Estimates from a network trained on simulations for known or invented materials

formula  symmetry  system  method  remark  result
Ti12Al3V15Ag  I4/mmm  neutral Ti vacancy, Ti-rich  ML-r²SCAN  -  defect formation energy 1.69 eV
monoclinic La4SiTe2Se  P2/m  -  ML-r²SCAN+rVV10  -  incompressibility 62 GPa
hexagonal Mg4Lu3  P63/m  (0001) surface  ML-r²SCAN  -  work function φ 3.60 eV
monoclinic Ta11AgTi  C2/m  -  ML-r²SCAN  -  enthalpy of formation 0.07 eV atom⁻¹
VAl  P4/mmm  -  ML-r²SCAN  -  predicted band gap Eg 0.00 eV
Hf2Zr4Pb2SnC4  R3m  -  ML-r²SCAN  -  enthalpy of formation -0.81 eV atom⁻¹
tetragonal NiMg2F6  P42/mnm  (111) surface  ML-r²SCAN+U  -  surface energy per unit area 0.91 J/m^2
trigonal Al2CaCO2  P-3m1  (11-20) surface  ML-r²SCAN  -  surface energy per unit area 1.57 J/m^2
tetragonal GaCoBaO4  P4122  -  ML-r²SCAN+U  -  effective mass of holes 6.7 m0
tetragonal Mg4CaSr3  P4/mmm  -  ML-r²SCAN  -  enthalpy of formation -0.05 eV atom⁻¹
monoclinic Pt4Co4Fe  C2/m  iron–platinum anti-site defect pair, charge: 0  ML-r²SCAN  -  site-exchange energy for two neighboring atoms 0.17 eV
crystalline Au3Ni on amorphous HfO2 with 4.5 O/nm² between them  -  -  ML-r²SCAN  a learned potential made the glass; this method failed a lab check  effective workfunction Φ_eff 6.12 eV
orthorhombic Co2Y3Si7  Amm2  -  ML-r²SCAN  -  plasma energy 3.76 eV
trigonal Rh3Mo6Rb2CsO24  P3m1  -  ML-r²SCAN  -  CBM effective mass 7.1 m0
Ta3Si2  P4/mbm  -  ML-r²SCAN+rVV10  -  G-modulus 129 GPa
lanthanum lutetium oxide/lanthanum scandate heterojunction grown on La0.5Bi0.5In0.5Y0.5O3(001)  -  -  an ML model of a dielectric-dependent hybrid+SOC  this method failed a lab check  conduction-band edge of the second layer above that of the first layer -0.90 eV
orthorhombic CoVSb  Pmm2  -  ML-r²SCAN  -  plasma energy 1.34 eV
film of crystalline Ta3Ir on a-ZrO2  -  -  ML-r²SCAN  a learned potential made the glass; this method failed a lab check  effective workfunction Φ_eff 3.82 eV
tetragonal AuNa3O3  P42/mnm  -  ML-r²SCAN  -  CBM effective mass 1.89 m0
tin in contact with AlGaN2 (000-1)  -  -  ML-r²SCAN with HSE06 band edges  this method failed a lab check  n-type Schottky barrier height 2.17 eV
MgSe/Cd0.4375Mg0.5625S0.375Se0.625 on Zn0.625Cd0.375Se(001)  -  -  ML-HSE06+SOC  this method failed a lab check  valence-band edge of the first layer above that of the second layer -0.26 eV
cubic AlAuEr2  Fm-3m  (110) surface  ML-r²SCAN+rVV10  -  work function φ 3.70 eV
orthorhombic osmium diphosphide (010) deposited on cubic zinc aluminate (100)  -  -  ML-r²SCAN+rVV10  this method failed a lab check  W_sep 2.13 J/m^2
triclinic C24H26N4  P-1  (-111) surface  ML-r²SCAN  -  ionization potential 5.04 eV